All values below are estimates from a machine-learned model of what the named method would give, not calculations or measurements. Some random noise has been added.

For Au incorporated on the Si sublattice complexed with O incorporated on the Si sublattice in zinc-blende Si<sub>0.5</sub>Ge<sub>0.5</sub> (an ordered alloy), the binding energy (isolated defects minus complex) for neutral defects expected from ML-hybrid DFT (HSE06) is 1.1 eV.
Within the ML-hybrid DFT (HSE06) approximation, the interstitial-to-cluster binding energy for one Ti atom in an interstitial position trapped by a monovacancy with two Mg substituted in its first shell in elemental silicon-I (remark: all defects neutral) takes the value 1.9 eV.
The table lists the ML-hybrid DFT (HSE06) cluster binding energy (isolated neutral vacancy and dopants minus the neutral cluster) for a dopant-vacancy complex of composition B2InV in elemental silicon-I as 3.3 eV.
Our ML-hybrid DFT (HSE06) estimate of the binding energy (positive if they attract) (between neutral defects) for the Au-Hf pair (Au_i–Hf_i) in Si is 1.47 eV.
In this work, the complex binding energy (neutral defects, energy cost of separating the pair) for chromium at a substitutional site next to sodium at a substitutional site in germanium (Ge) at the ML-hybrid DFT (HSE06) level is 1.5 eV.
In this work, the binding energy (positive if they attract) (between neutral defects) for a Nb_i-Ag_i pair in diamond-cubic germanium (Fd-3m, No. 227) at the ML-hybrid DFT (HSE06) level is 0.73 eV.
Property: attachment energy (one extra neutral interstitial joining a neutral cluster, positive if bound); system: the defect in diamond-cubic Ge (Fd-3m) made by adding one F atom in an interstitial position to the vacancy-centred BeV cluster; ML-hybrid DFT (HSE06) value: 2.4 eV.
For reference, the ML-hybrid DFT (HSE06) trapping energy (energy released when the neutral cluster binds one more neutral interstitial) for an extra Ta atom between lattice sites trapped by the vacancy-dopant cluster Be4V in α-germanium is 2.8 eV.
Question: For a substitutional Cu atom neighboring a substitutional Sn atom in diamond-cubic Ge, what is the binding energy for neutral pair from neutral constituents (energy cost of separating the pair) in ML-hybrid DFT (HSE06)? Answer: about 0.0 eV.
ML-hybrid DFT (HSE06) puts the pairing energy (neutral pair from neutral constituents, positive = bound) for Ta on Si's site next to interstitial Ta in zinc-blende SiGe (F-43m, an ordered alloy) at about 1.4 eV.
With exchange and correlation described by ML-hybrid DFT (HSE06), the binding energy (positive if they attract) (between neutral defects) for the lanthanum–lithium complex (La_{Ge}–Li_{i}) in zinc-blende Si0.5Ge0.5 (F-43m, #216, atomically ordered alloy) is 2.15 eV.
With the ML-hybrid DFT (HSE06) functional, the trapping energy (energy released when the neutral cluster binds one more neutral interstitial) for a single O interstitial bound to a dopant-vacancy complex of composition Ge3V in diamond cubic silicon works out to 1.81 eV.
The value we adopt for the ML-hybrid DFT (HSE06) complex binding energy for neutral defects (positive if bound) of S on Ge's site next to interstitial Ni in diamond-cubic Ge (Fd-3m) is 1.0 eV.
